Estimates for ideal, clean interfaces

ML-predicted r2SCAN+rVV10 predicts that a film of copper selenophosphate (010) (Pmn2<sub>1</sub>) on calcium uranate (01-12) (R-3m) has a work of separation of 0.71 J/m².
ML-predicted r2SCAN+rVV10 gives a film of SrMg (110) (Pm-3m) on Ta<sub>2</sub>Te<sub>3</sub> (20-1) (C2/m) a work of separation of 1.18 J/m².
ML-predicted r2SCAN+rVV10 predicts that Fm-3m TaC(100) on Pnma PdSi(101) has a work of separation of 1.96 J/m².
ML-predicted r2SCAN+rVV10 predicts that a film of cobalt digermanide (110) (Cmce) on calcium uranate (01-12) (R-3m) (remark: this method failed a lab check: work of separation) has a work of separation of 1.09 J/m².
ML-predicted r2SCAN+rVV10 predicts that a film of yttrium fluorosulfide (0001) (P6<sub>3</sub>/mmc) on barium trisulfide (100) (P-42<sub>1</sub>m) has a work of separation of 1.28 J/m².
ML-predicted r2SCAN+rVV10 gives the Cu<sub>3</sub>Au (111)/lanthanum aluminate (11−20) (rhombohedral perovskite structure) interface (remark: this method failed a lab check: a work of adhesion's change between two substrates) a work of separation of 1.06 J/m².
ML-predicted r2SCAN+rVV10 predicts that Pm-3m NbIr3(110) on Fm-3m TaN(100) has a work of separation of 4.07 J/m².
ML-predicted r2SCAN+rVV10 gives a film of gallium arsenide (110) (F-43m) on NaInSe<sub>2</sub> (10-14) (R-3m) a work of separation of 0.5 J/m².
ML-predicted r2SCAN+rVV10 predicts that P63/mmc BaAgSb(10-12) on Pnma PbBr2(101) has a work of separation of 0.85 J/m².
ML-predicted r2SCAN+rVV10 gives Pmmn Ag3Sn(100) on Fm-3m Rh(111) a work of separation of 3.01 J/m².
ML-predicted r2SCAN+rVV10 predicts that a film of CuMnAs (100) (P4/nmm) on aluminum (111) (Fm-3m) has a work of separation of 2.13 J/m².
ML-predicted r2SCAN+rVV10 gives a film of lanthanum hafnate (110) (Fd-3m) on aluminum antimonide (110) (F-43m) a work of separation of 0.7 J/m².
ML-predicted r2SCAN+rVV10 predicts that a film of Ir<sub>3</sub>Si (001) (I4/mcm) on rubidium tetrafluoroaluminate (001) (P4/mbm) (remark: this method failed a lab check: work of separation) has a work of separation of 0.3 J/m².
ML-predicted r2SCAN+rVV10 gives a film of Pt<sub>2</sub>Ge (10-10) (P-62m) on titanium carbide (100) (Fm-3m) a work of separation of 3.05 J/m².
ML-predicted r2SCAN+rVV10 predicts that a film of HfMo<sub>2</sub> (110) (Fd-3m) on NbRh<sub>3</sub> (100) (Pm-3m) has a work of separation of 5.03 J/m².
ML-predicted r2SCAN+rVV10 predicts that a film of Pd<sub>3</sub>Te<sub>2</sub> (110) (Cmcm) on dihafnium silicide (101) (I4/mcm) has a work of separation of 3.61 J/m².